Estimated by a model fitted to DFT

ML-estimated r2SCAN+rVV10 predicts that Im-3m Li(110) on Im-3m V(100) has a work of separation of 1.92 J/m².
ML-estimated r2SCAN+rVV10 predicts that P4/nmm TaMoN(001) on I41/amd Zr9S2(001) has a work of separation of 2.96 J/m².
ML-estimated r2SCAN+rVV10 gives tetragonal InBi(001)/face-centered cubic Pb(100) a work of separation of 0.65 J/m².
ML-estimated r2SCAN+rVV10 gives D03-ordered Fe₃Al(100)/orthorhombic LaAsTe(001) (remark: this method failed a lab check: work of separation) a work of separation of 1.82 J/m².
ML-estimated r2SCAN+rVV10 predicts that cubic PbSe(100)/monoclinic MgWO₄(010) has a work of separation of 0.38 J/m².
ML-estimated r2SCAN+rVV10 predicts that cubic CdS(100)/cubic VFeSb(110) has a work of separation of 2.16 J/m².
ML-estimated r2SCAN+rVV10 predicts that hexagonal AuSn(101̄1)/Fe2P-type Pd₂Si(101̄0) has a work of separation of 2.28 J/m².
ML-estimated r2SCAN+rVV10 predicts that AlB2-type ThNi₂(101̄0)/monoclinic In₆S₇(101) (remark: this method failed a lab check: work of separation) has a work of separation of 2.58 J/m².
ML-estimated r2SCAN+rVV10 gives layered LiNbO₂(0001)/orthorhombic Ag₂SO₄(001) a work of separation of 1.1 J/m².
ML-estimated r2SCAN+rVV10 gives orthorhombic ZrPtGe(100)/rhombohedral LiPb(101̄1) a work of separation of 2.36 J/m².
ML-estimated r2SCAN+rVV10 predicts that cubic TiIr₃(111)/MgCu2-type ZrW₂(111) has a work of separation of 6.01 J/m².
ML-estimated r2SCAN+rVV10 gives Pm-3m NbIr3(111) on P42/mnm CoF2(101) (remark: this method failed a lab check: work of separation) a work of separation of 1.61 J/m².
ML-estimated r2SCAN+rVV10 gives I4/mcm Hf2Ge(101) on R32 Ni3S2(10-11) a work of separation of 2.78 J/m².
ML-estimated r2SCAN+rVV10 gives cubic RuAl(100)/hexagonal Pt₂B(101̄0) a work of separation of 4.96 J/m².
ML-estimated r2SCAN+rVV10 gives anti-ThCr2Si2-type Gd₂BiO₂(101)/orthorhombic IrGe(001) a work of separation of 1.61 J/m².
ML-estimated r2SCAN+rVV10 gives cubic LaPt₂(110)/hexagonal YSi₂(101̄1) a work of separation of 2.76 J/m².
ML-estimated r2SCAN+rVV10 predicts that Pnnm CrB4(101) on P63/mmc Nb4AlC3(0001) has a work of separation of 4.99 J/m².
ML-estimated r2SCAN+rVV10 predicts that tetragonal YB₄(100)/trigonal Pr₂O₂S(0001) (remark: this method failed a lab check: work of separation) has a work of separation of 1.77 J/m².
ML-estimated r2SCAN+rVV10 gives monoclinic HgCdO₂(010)/layered LiNbO₂(0001) a work of separation of 1.21 J/m².
ML-estimated r2SCAN+rVV10 gives Pm-3m ZrIr3(100) on Fm-3m Al(100) a work of separation of 6.71 J/m².
ML-estimated r2SCAN+rVV10 predicts that Fm-3m LaBi(100) on Pnma GeSe(100) (remark: this method failed a lab check: work of separation) has a work of separation of 0.67 J/m².
ML-estimated r2SCAN+rVV10 gives pyrochlore Bi₂Ru₂O₇(100)/CrB-type NiB(010) a work of separation of 1.27 J/m².
ML-estimated r2SCAN+rVV10 predicts that tetragonal CdZnTe₂(100) [zincblende (110)]/cubic C(110) has a work of separation of 1.58 J/m².
ML-estimated r2SCAN+rVV10 gives B1 NdTe(100)/tetragonal LaOCl(001) (remark: this method failed a lab check: work of separation) a work of separation of 0.37 J/m².
ML-estimated r2SCAN+rVV10 predicts that tetragonal Zr₅Te₄(110)/post-perovskite CaPtO₃(011) (remark: this method failed a lab check: work of separation) has a work of separation of 2.33 J/m².
ML-estimated r2SCAN+rVV10 gives orthorhombic CrB(010)/tetragonal TiAl(101) a work of separation of 4.8 J/m².
ML-estimated r2SCAN+rVV10 gives rhombohedral perovskite PrAlO₃(011̄2)/orthorhombic GeAsSe(001) a work of separation of 0.54 J/m².
ML-estimated r2SCAN+rVV10 gives M'-type GdTaO₄(010)/tetragonal TlInSe₂(100) a work of separation of 0.44 J/m².
ML-estimated r2SCAN+rVV10 predicts that cubic NbC(100)/cubic PbTe(110) (remark: this method failed a lab check: work of separation) has a work of separation of 0.89 J/m².
ML-estimated r2SCAN+rVV10 predicts that tetragonal Ni₂B(211)/hexagonal NiSb(101̄0) has a work of separation of 2.02 J/m².
ML-estimated r2SCAN+rVV10 gives Ca(111)/TaN(101̄1) (ε-TaN type) (remark: this method has passed no lab check, and failed one on pairs that react) a work of separation of 2.28 J/m².
ML-estimated r2SCAN+rVV10 predicts that CsCl-type TbMg(111)/pyrite-type PdSb₂(111) has a work of separation of 2.96 J/m².